At the ML-r2SCAN level, a (331) slab of Hf2FeRh [Fm-3m, cubic] shows a surface energy of 2.18 J/m2.

According to ML-r2SCAN, a (01-12) slab of gold(III) oxide [R-3c, rhombohedral] has a surface energy of 0.78 J/m2.

At the ML-r2SCAN level, a (02-21) slab of Ba2SrCa3Ga3Ag3 [P3m1, trigonal] shows a surface energy of 0.53 J/m2.

According to ML-r2SCAN+rVV10, the (201) surface of CuCdAlSn3 [C2221] has a surface energy of 0.74 J/m2.